Approximate values from a learned model for possibly hypothetical materials.

We ran ML-r²SCAN+rVV10 on Hf-terminated SrHfO3(101) with a Pd(001) overlayer (remark: this method failed a lab check) and found that its work of separation is 1.60 J/m². We ran ML-r²SCAN+rVV10 on HfC(110) with a Pd(111) overlayer (remark: this method failed a lab check) and found that its work of separation is 4.63 J/m². We ran ML-r²SCAN+rVV10 on MoSi-terminated Mo3Si(001) with a Re(0001) overlayer (remark: this method failed a lab check) and found that its work of separation is 4.65 J/m². When Ti-terminated Ti3SiC2(0001) with a CuPd(110) overlayer is calculated with ML-r²SCAN+rVV10 (remark: this method failed a lab check), the work of separation is 4.86 J/m². We ran ML-r²SCAN+rVV10 on Si-terminated Ti3SiC2(0001) with an Ag(001) overlayer (remark: this method failed a lab check) and found that its work of separation is 2.30 J/m². When BeAl2O4(101) with a Pb(111) overlayer is calculated with ML-r²SCAN+rVV10 (remark: this method failed a lab check), the work of separation is 0.54 J/m². When KCl(110) with a Sb(0001) overlayer is calculated with ML-r²SCAN+rVV10 (remark: this method failed a lab check), the work of separation is 0.19 J/m². We ran ML-r²SCAN+rVV10 on SrF2(111) with a Co(0001) overlayer (remark: this method failed a lab check) and found that its work of separation is 0.50 J/m². When Ta2O5(110) with a Nb(110) overlayer is calculated with ML-r²SCAN+rVV10 (remark: this method failed a lab check), the work of separation is 1.96 J/m². When Sc2O3(110) with a Li(110) overlayer is calculated with ML-r²SCAN+rVV10 (remark: this method failed a lab check), the work of separation is 1.16 J/m². When LaPO4(010) with a Rh(001) overlayer is calculated with ML-r²SCAN+rVV10 (remark: this method failed a lab check), the work of separation is 0.83 J/m². When NbC(001) with a Cu(111) overlayer is calculated with ML-r²SCAN+rVV10 (remark: this method failed a lab check), the work of separation is 2.38 J/m². When Nb-terminated Nb2AlC(0001) with a Ti(0001) overlayer is calculated with ML-r²SCAN+rVV10 (remark: this method failed a lab check), the work of separation is 4.76 J/m². We ran ML-r²SCAN+rVV10 on Nb-terminated NbB2(0001) with a Cr(110) overlayer (remark: this method failed a lab check) and found that its work of separation is 4.88 J/m². When Al(001) on ZrO2(101) (tetragonal zirconia structure) is calculated with ML-r²SCAN+rVV10 (remark: this method failed a lab check), the work of separation is 1.06 J/m². We ran ML-r²SCAN+rVV10 on Mo(110) on LaInO3(010) (orthorhombic perovskite structure) (remark: this method failed a lab check) and found that its work of separation is 3.09 J/m². When Ga-terminated Ti2GaC(0001) with an Au(111) overlayer is calculated with ML-r²SCAN+rVV10 (remark: this method failed a lab check), the work of separation is 2.54 J/m². We ran ML-r²SCAN+rVV10 on B-terminated ReB2(0001) with an Al3Sc(111) overlayer (remark: this method failed a lab check) and found that its work of separation is 2.63 J/m². We ran ML-r²SCAN+rVV10 on PtSi(011) with a Cr(110) overlayer (remark: this method failed a lab check) and found that its work of separation is 3.48 J/m². We ran ML-r²SCAN+rVV10 on Ce(111) on Nb2C(01−11) (anti-CdI2 structure) (remark: this method failed a lab check) and found that its work of separation is 3.14 J/m². We ran ML-r²SCAN+rVV10 on PtCoO2(11−20) with a V(110) overlayer (remark: this method failed a lab check) and found that its work of separation is 4.83 J/m². When Hf-terminated SrHfO3(101) with an Au(111) overlayer is calculated with ML-r²SCAN+rVV10 (remark: this method failed a lab check), the work of separation is 1.02 J/m². We ran ML-r²SCAN+rVV10 on VB(111) with a CuAu(101) overlayer (remark: this method failed a lab check) and found that its work of separation is 3.16 J/m². We ran ML-r²SCAN+rVV10 on Si-terminated Mo5Si3(110) with an Ir(111) overlayer (remark: this method failed a lab check) and found that its work of separation is 4.34 J/m². When ZrC(001) with a Cd(0001) overlayer is calculated with ML-r²SCAN+rVV10 (remark: this method failed a lab check), the work of separation is 1.36 J/m². When Sb(0001) on TiSi(001) (FeB structure) is calculated with ML-r²SCAN+rVV10 (remark: this method failed a lab check), the work of separation is 0.98 J/m². When LiF(001) with a Cu(111) overlayer is calculated with ML-r²SCAN+rVV10 (remark: this method failed a lab check), the work of separation is 0.37 J/m². When Ir(111) on Ti-ended CaTiO3(010) (orthorhombic perovskite structure) is calculated with ML-r²SCAN+rVV10 (remark: this method failed a lab check), the work of separation is 1.55 J/m². When BeAl2O4(101) with an Ag(001) overlayer is calculated with ML-r²SCAN+rVV10 (remark: this method failed a lab check), the work of separation is 0.87 J/m². We ran ML-r²SCAN+rVV10 on KTaO3(110) with a Mo(110) overlayer (remark: this method failed a lab check) and found that its work of separation is 1.71 J/m². When AgMg(110) on CoSi(110) (FeSi structure) is calculated with ML-r²SCAN+rVV10 (remark: this method failed a lab check), the work of separation is 2.18 J/m². We ran ML-r²SCAN+rVV10 on Ta2O5(110) with an AgMg(110) overlayer (remark: this method failed a lab check) and found that its work of separation is 1.22 J/m².